According to ML-r2SCAN+rVV10 with HSE06 band edges, the point defect Ca_Ag in orthorhombic potassium silver telluride (KAgTe) [No. 62] (in the growth that favours it most) (remark: further charges may be stable) has a formation energy with the Fermi level at midgap of 1.38 eV.
According to ML-DFT (r2SCAN), monoclinic Tl2GeBr4 (101) [No. 11] has an ionization potential of 6.04 eV.
According to ML-r2SCAN with HSE06 band edges, the point defect La_i in rhombohedral Bi2NaSbO6 [No. 146] (in the growth that favours it most) (remark: further charges may be stable) has a formation energy with the Fermi level at midgap of 3.82 eV.
At the ML-r2SCAN+rVV10 with HSE06 band edges level, the monoclinic ZrSe3(001)/tetragonal Bi2OS2(001) interface shows a VBO (ZrSe3 − Bi2OS2) of -0.33 eV.